Approximate values from a learned model for possibly hypothetical materials (not simulated directly):

Q: What does ML-r²SCAN give for YbMoO4Br [P-1]?
A: The mean electron effective mass is 29 electron masses.

Q: What does ML-r²SCAN+rVV10 give for TlSr3O(OH)4F3 [P1, no. 1]?
A: The estimated band gap is 2.72 eV.

Q: What does ML-r²SCAN with HSE06 band edges give for a B_i center in KBH4 [P42/nmc, no. 137] (remark: further charges may be stable)?
A: The transition level above valence band (+1/0) is 5.04 eV.

Task: estimate the ML-r²SCAN result for Cu10Co4MnSn5S20 [P4bm, no. 100].
Answer: formation energy -0.46 eV per atom